Machine-learning estimates, not calculations

When Fm-3m GeTe(110) on top of P21 Te2O5(001) is calculated with ML-estimated r2SCAN+rVV10, the work of separation (WoS) is 0.62 J/m^2. When Pm-3m LaPb3(111) on top of Pm-3m ScAl3(111) is calculated with ML-estimated r2SCAN+rVV10, the work of separation (WoS) is 1.6 J/m^2. When P-3m1 MgBr2(0001) on top of Pna21 ZnGeN2(100) is calculated with ML-estimated r2SCAN+rVV10, the work of separation (WoS) is 0.32 J/m^2. When the Ti(0001)/VSi2(0001) interface is calculated with ML-estimated r2SCAN+rVV10 (remark: this method has passed no lab check, and failed one on pairs that react), the interfacial cleavage energy is 4.67 J/m^2.